Machine-learning estimates, not calculations

crystal, method, remark, work of separation [J/m²]
BaNbO₃(110) (Pm-3m)/SmRh(110) (Pm-3m), ML-r2SCAN+rVV10, -, 1.9
ThN(100) (Fm-3m)/Pd₄Se(110) (P-42₁c), ML-r2SCAN+rVV10, -, 3.6
Mo₃Ge(100) (Pm-3n)/Bi₂GeO₅(100) (Cmc2₁), ML-r2SCAN+rVV10, this method failed a lab check: work of separation, 2.8
YSF(10-10) (P6₃/mmc)/Na₂O(110) (Fm-3m), ML-r2SCAN+rVV10, -, 0.8
I-42d AgInSe2(110) on Fm-3m Xe(100), ML-r2SCAN+rVV10, -, 0.2
P63/mmc Co(0001) on P63/mmc ZrNi3(0001), ML-r2SCAN+rVV10, -, 4.1
CdSnAs₂(101) (I-42d)/Te(10-10) (P3₁21), ML-r2SCAN+rVV10, -, 0.4
Co₂Si(001) (Pnma)/SiO₂(001) (I-42d), ML-r2SCAN+rVV10, this method failed a lab check: work of separation, 1.9